- Tl2HfI2Cl4 (C2/m): ML-HSE estimated E_gap 3.7 eV
- Y4FeSe2Te (P2/m): ML-HSE estimated E_gap 0.0 eV